About these data: all values are estimated by a machine-learned model of the named method and are neither calculated nor measured. Some random noise has been added.

For a system consisting of the Na–Fe complex (Na<sub>N</sub>–Fe<sub>i</sub>) in sinoite (disilicon dinitride oxide), the ML-predicted HSE association energy for neutral pair from neutral constituents (isolated defects minus complex) is 5.2 eV.
We report the ML-predicted HSE E_bind for neutral defects (positive means attraction) for the Ru-Ge pair (Ru_i–Ge_Si) in sinoite (disilicon dinitride oxide) as 1.2 eV.
Going by ML-predicted HSE, the binding energy (positive if they attract) (between neutral defects) for the S$_\text{i}$–Br$_\text{O}$ pair in rock-salt MgO should be about 3.7 eV.
Our ML-predicted HSE estimate of the association energy (neutral pair from neutral constituents, positive means attraction) for a bismuth-on-selenium substitution complexed with a titanium interstitial defect in 2H-tungsten diselenide is 1.1 eV.
